According to ML-r²SCAN+rVV10 shifted to the HSE06 gap, C8H6F3ClO6Se (P-1, #2) has a refractive index at 589 nm of 1.8.